ordered Rb₀.₅Li₁.₅Se [C2/m] was studied in ML-r2SCAN, where its ionic dielectric constant ε_ion equals 5.
BaGeWO₆ [P6̄c2] was studied in ML-r2SCAN, where its ionic dielectric constant ε_ion equals 11.
Within ML-r2SCAN and r2SCAN+rVV10, Tl₂O₂ [Immm] is found to have an ionic dielectric constant ε_ion of 13.
Mg₂Zr₂Zn₃O₉ [R3] was studied in ML-r2SCAN, where its ionic dielectric constant ε_ion equals 14.